ML-HSE06 + spin-orbit coupling gives the In0.125Al0.3125Ga0.5625N/In0.0625Al0.625Ga0.3125N heterojunction, strained to ZnO (0001) (remark: this method failed a lab check) a CBO (In0.0625Al0.625Ga0.3125N relative to In0.125Al0.3125Ga0.5625N) of 0.52 eV.

ML-HSE06 + spin-orbit coupling predicts that In0.0625Al0.5625Ga0.375As/Si0.46875Ge0.40625Sn0.125 on Ge0.875Sn0.125(001) (remark: this method failed a lab check) has a CBO (Si0.46875Ge0.40625Sn0.125 relative to In0.0625Al0.5625Ga0.375As) of -0.41 eV.

ML-HSE06 + spin-orbit coupling predicts that In0.625Al0.375P/AlAs on In0.25Al0.75As(001) (remark: this method failed a lab check) has a CBO (AlAs relative to In0.625Al0.375P) of -0.19 eV.

ML-HSE06 + spin-orbit coupling predicts that In0.1875Ga0.8125Sb/CdS0.1875Se0.8125 on GaSb(110) (remark: this method failed a lab check) has a CBO (CdS0.1875Se0.8125 relative to In0.1875Ga0.8125Sb) of -0.61 eV.

ML-HSE06 + spin-orbit coupling gives the Ga0.5625Al0.4375As/Ge0.59375Si0.40625 heterojunction, strained to Ge (001) (remark: this method failed a lab check) a CBO (Si0.40625Ge0.59375 relative to Al0.4375Ga0.5625As) of -0.45 eV.

ML-HSE06 + spin-orbit coupling gives GaAs0.875Sb0.125/ZnS0.0625Se0.9375 on GaAs(001) (remark: this method failed a lab check) a CBO (ZnS0.0625Se0.9375 relative to GaAs0.875Sb0.125) of 0.14 eV.

ML-HSE06 + spin-orbit coupling gives In0.5Ga0.5As0.3125P0.6875/In0.375Al0.625As0.5P0.5 on In0.5Ga0.5P(001) (remark: this method failed a lab check) a CBO (In0.375Al0.625As0.5P0.5 relative to In0.5Ga0.5As0.3125P0.6875) of 0.20 eV.

ML-HSE06 + spin-orbit coupling gives the GaSb0.9375As0.0625/Al0.8125Ga0.1875As0.6875Sb0.3125 heterojunction, strained to InP (110) (remark: this method failed a lab check) a CBO (Al0.8125Ga0.1875As0.6875Sb0.3125 relative to GaAs0.0625Sb0.9375) of 0.19 eV.

ML-HSE06 + spin-orbit coupling gives the CdTe0.75S0.25/Mg0.75Cd0.25Te heterojunction, strained to Cd0.5Mg0.5Te (110) (remark: this method failed a lab check) a CBO (Cd0.25Mg0.75Te relative to CdS0.25Te0.75) of 1.06 eV.

ML-HSE06 + spin-orbit coupling gives the In0.75Al0.25As0.875Sb0.125/In0.25Al0.75As0.75Sb0.25 heterojunction, strained to InP (001) (remark: this method failed a lab check) a CBO (In0.25Al0.75As0.75Sb0.25 relative to In0.75Al0.25As0.875Sb0.125) of 0.75 eV.

ML-HSE06 + spin-orbit coupling gives the GaSb0.5As0.5/Hg0.125Mg0.875S0.375Se0.625 heterojunction, strained to GaSb (110) (remark: this method failed a lab check) a CBO (Hg0.125Mg0.875S0.375Se0.625 relative to GaAs0.5Sb0.5) of 0.36 eV.

ML-HSE06 + spin-orbit coupling gives the Al0.3125Ga0.6875As0.5P0.5/Al0.3125In0.6875P heterojunction, strained to GaAs (001) (remark: this method failed a lab check) a CBO (In0.6875Al0.3125P relative to Al0.3125Ga0.6875As0.5P0.5) of 0.06 eV.

ML-HSE06 + spin-orbit coupling gives the In0.3125Ga0.6875As0.75Sb0.25/InP0.375As0.625 heterojunction, strained to InP (001) (remark: this method failed a lab check) a CBO (InAs0.625P0.375 relative to In0.3125Ga0.6875As0.75Sb0.25) of -0.13 eV.

ML-HSE06 + spin-orbit coupling predicts that the InAs/Al0.625In0.375Sb heterojunction, strained to InAs (110) (remark: this method failed a lab check) has a CBO (In0.375Al0.625Sb relative to InAs) of 1.28 eV.

ML-HSE06 + spin-orbit coupling predicts that In0.5Al0.3125Ga0.1875As/GaAs0.625Sb0.375 on GaAs0.875Sb0.125(001) (remark: this method failed a lab check) has a CBO (GaAs0.625Sb0.375 relative to In0.5Al0.3125Ga0.1875As) of 0.16 eV.

ML-HSE06 + spin-orbit coupling predicts that the Sn0.0625Ge0.9375/Ge0.25Si0.75 heterojunction, strained to Si (001) (remark: this method failed a lab check) has a CBO (Si0.75Ge0.25 relative to Ge0.9375Sn0.0625) of -0.26 eV.

ML-HSE06 + spin-orbit coupling gives the Zn0.5Mg0.5S0.625Se0.375/Ge heterojunction, strained to InP (001) (remark: this method failed a lab check) a CBO (Ge relative to Zn0.5Mg0.5S0.625Se0.375) of -0.58 eV.

ML-HSE06 + spin-orbit coupling gives the Al0.1875Ga0.8125As0.125Sb0.875/Ga0.3125In0.6875As heterojunction, strained to InAs (001) (remark: this method failed a lab check) a CBO (In0.6875Ga0.3125As relative to Al0.1875Ga0.8125As0.125Sb0.875) of -0.90 eV.

ML-HSE06 + spin-orbit coupling predicts that the ZnTe0.3125Se0.6875/Al0.625Ga0.375As0.125Sb0.875 heterojunction, strained to InP (001) (remark: this method failed a lab check) has a CBO (Al0.625Ga0.375As0.125Sb0.875 relative to ZnSe0.6875Te0.3125) of 0.34 eV.

ML-HSE06 + spin-orbit coupling predicts that the Ga0.6875In0.3125As/In0.3125Al0.25Ga0.4375As0.25P0.75 heterojunction, strained to GaAs (001) (remark: this method failed a lab check) has a CBO (In0.3125Al0.25Ga0.4375As0.25P0.75 relative to In0.3125Ga0.6875As) of 0.61 eV.

ML-HSE06 + spin-orbit coupling predicts that In0.875Ga0.125As/In0.125Al0.875Sb on AlAs0.25Sb0.75(001) (remark: this method failed a lab check) has a CBO (In0.125Al0.875Sb relative to In0.875Ga0.125As) of 1.27 eV.

ML-HSE06 + spin-orbit coupling predicts that the Ga0.25In0.75As/Cd0.6875Hg0.3125Se heterojunction, strained to GaSb (001) (remark: this method failed a lab check) has a CBO (Hg0.3125Cd0.6875Se relative to In0.75Ga0.25As) of -0.01 eV.

ML-HSE06 + spin-orbit coupling predicts that the GaAs/Ge0.46875Si0.53125 heterojunction, strained to In0.25Ga0.75As (110) (remark: this method failed a lab check) has a CBO (Si0.53125Ge0.46875 relative to GaAs) of -0.06 eV.

ML-HSE06 + spin-orbit coupling predicts that the AlSb0.75P0.25/In0.375Al0.625As0.9375P0.0625 heterojunction, strained to InP (110) (remark: this method failed a lab check) has a CBO (In0.375Al0.625As0.9375P0.0625 relative to AlP0.25Sb0.75) of -0.10 eV.

ML-HSE06 + spin-orbit coupling gives Cd0.9375Mg0.0625S/Hg0.3125Cd0.6875S0.875Se0.125 on Cd0.375Mg0.625S0.125Se0.6875Te0.1875(001) (remark: this method failed a lab check) a CBO (Hg0.3125Cd0.6875S0.875Se0.125 relative to Cd0.9375Mg0.0625S) of -0.49 eV.

ML-HSE06 + spin-orbit coupling gives In0.4375Ga0.5625P/Al0.1875Ga0.8125P on Si(001) (remark: this method failed a lab check) a CBO (Al0.1875Ga0.8125P relative to In0.4375Ga0.5625P) of -0.03 eV.

ML-HSE06 + spin-orbit coupling predicts that the MgS/Ga0.375Al0.625As heterojunction, strained to InAs0.4375P0.5625 (001) (remark: this method failed a lab check) has a CBO (Al0.625Ga0.375As relative to MgS) of -0.33 eV.

ML-HSE06 + spin-orbit coupling gives In0.875Ga0.125As/In0.8125Al0.1875As on GaP0.5Sb0.5(001) (remark: this method failed a lab check) a CBO (In0.8125Al0.1875As relative to In0.875Ga0.125As) of 0.26 eV.

ML-HSE06 + spin-orbit coupling gives the Ga0.9375In0.0625As/Al0.75In0.25P heterojunction, strained to GaAs (110) (remark: this method failed a lab check) a CBO (In0.25Al0.75P relative to In0.0625Ga0.9375As) of 0.08 eV.

ML-HSE06 + spin-orbit coupling predicts that the Sn0.03125Ge0.96875/Ge0.4375Tc0.5625 heterojunction, strained to Si0.75Ge0.25 (001) (remark: this method failed a lab check) has a CBO (Tc0.5625Ge0.4375 relative to Ge0.96875Sn0.03125) of -0.15 eV.

ML-HSE06 + spin-orbit coupling gives the Ge0.90625Si0.09375/AlP heterojunction, strained to In0.3125Al0.6875P (001) (remark: this method failed a lab check) a CBO (AlP relative to Si0.09375Ge0.90625) of -0.50 eV.

ML-HSE06 + spin-orbit coupling predicts that In0.8125Ga0.1875As0.375P0.625/Al0.375Ga0.625As0.6875Sb0.3125 on GaAs(001) (remark: this method failed a lab check) has a CBO (Al0.375Ga0.625As0.6875Sb0.3125 relative to In0.8125Ga0.1875As0.375P0.625) of 0.62 eV.